compound  space group  method  frequency of the strongest IR mode [cm⁻¹]
MnMoFeRe3O12  R3c  ML-r2SCAN+U and HSE06  630